Surrogate-model predictions

| compound | functional | remark | separation work [J/m²] |
|---|---|---|---|
| film of tetragonal Ti$_{2}$N(210) on 6H SiC(0001)A | ML-predicted r²SCAN+rVV10 | this method failed a lab check: work of separation | 4.08 |
| film of fcc Cu(111) on orthorhombic GaO$_{2}$H(100) | ML-predicted r²SCAN+rVV10 | this method failed a lab check: work of separation | 0.62 |